Estimates for ideal, clean interfaces

compound  functional  remark  work of separation [J/m²]
F-43m YPtSb(110) on P-43m Cu3TaS4(110)  surrogate r2SCAN+rVV10  -  1.2
Cd(0001) deposited on C-terminated ζ-Fe2N-structured W<sub>2</sub>C(110)  surrogate r2SCAN+rVV10  this method has passed no lab check, and failed one on pairs that react  1.7
cubic Cu<sub>3</sub>Au(100)/cubic ZnRh<sub>2</sub>O<sub>4</sub>(100) interface  surrogate r2SCAN+rVV10  this method failed a lab check: work of separation  2.5
tetragonal NbGa<sub>3</sub>(001)/hexagonal TiSe(10-10) interface  surrogate r2SCAN+rVV10  -  1.5
cubic Ir<sub>2</sub>P(110)/orthorhombic LaAsTe(001) interface  surrogate r2SCAN+rVV10  this method failed a lab check: work of separation  1.7
cubic SmRh(111)/monoclinic Cu<sub>6</sub>Sn<sub>5</sub>(110) interface  surrogate r2SCAN+rVV10  -  2.9
cubic Li<sub>2</sub>Te(110)/tetragonal Cu<sub>2</sub>HgGeS<sub>4</sub>(110) interface  surrogate r2SCAN+rVV10  -  0.6
cubic ScRh<sub>3</sub>(100)/tetragonal Zr<sub>3</sub>Te(110) interface  surrogate r2SCAN+rVV10  -  5.6
rhombohedral PdCoO<sub>2</sub>(01-12)/orthorhombic Ti<sub>3</sub>B<sub>4</sub>(001) interface  surrogate r2SCAN+rVV10  -  3.5
Cmcm BaPd(111) on P63/mmc AgAlO2(11-20)  surrogate r2SCAN+rVV10  this method failed a lab check: work of separation  1.4
trigonal TiTe<sub>2</sub>(0001)/tetragonal TaP(103) interface  surrogate r2SCAN+rVV10  -  0.5
Pnma CaSnO3(010) on C2/m SrBi2O4(100)  surrogate r2SCAN+rVV10  -  0.6